A fitted model's guesses for materials that may not exist (not simulated directly):

Compound & Symmetry & System & Functional & Remark & Result \\
\hline
PdSeO3 & C2/m & F on O's site & ML-r2SCAN+rVV10 with HSE06 band edges & further charges may be stable & acceptor ionization energy (0/1-) 1.73 eV \\
MgGeP$_2$ & Pna2$_1$, No. 33 & (100) surface, from the bulk band edges & ML-r2SCAN meta-GGA & - & ionization energy 5.50 eV \\
Al$_8$B$_{12}$Co$_{71}$Ti$_9$ metallic glass & - & - & ML-r2SCAN meta-GGA & a learned potential made the glass; the modulus is about 15% above a fully relaxed glass's & elastic modulus (E) 162 GPa \\
PtGaO$_2$ & R$\bar{3}$m, No. 166 & - & ML-HSE06 hybrid DFT & - & predicted E$_{gap}$ 0.00 eV \\
Zn(10$\bar{1}$0)/monolayer Bi$_2$Se$_3$ contact & - & - & ML-r2SCAN+rVV10 & - & unrelaxed W$_{sep}$ 0.42 J/m² \\
ZrFe$_2$BC & Cmcm, No. 63 & (112) surface & ML-RPBE & - & COOH adsorption energy (RPBE) -1.41 eV \\
monolayer MoTe$_2$ with an a-PO$_{0.6}$N$_{0.6}$ overlayer & - & - & ML-r2SCAN with hybrid band edges & a learned potential made the glass; this method failed a lab check & electron tunneling barrier 2.09 eV \\
Ta$_3$As$_7$O$_{25}$ & P4/n, No. 85 & (001) surface & an ML model of the study of adsorption in HSE06 (starting from r2SCAN's structures) & - & energy of adsorption of OH from the Heyd–Scuseria–Ernzerhof (HSE06) functional 2.14 eV \\